Estimated by a model fitted to DFT

Compound; Symmetry; Case; Functional; Result
bulk 2H-WSe2; -; complex of Ti on the W site and an extra, interstitial H atom; ML-HSE06; binding energy of the neutral pair 1.65 eV
4H-SiC; -; Cu interstitial paired with a Mn interstitial; ML-HSE06; charge-conserving binding energy for Cu_i(+1) + Mn_i(+2) → Cu_i–Mn_i(+3) -0.42 eV
wurtzite GaN; -; complex of one C atom in an interstitial position and one Li atom in place of a host Ga atom at nearest-neighbour separation; ML-estimated HSE06; binding energy (positive if they attract) (Li_Ga(-1) + C_i(+1) → Li_Ga–C_i(0)) 3.59 eV
tetragonal SrTiO3; I4/mcm; In replacing a Ti atom next to S on the O site; ML-estimated HSE06; neutral-state association energy 0.56 eV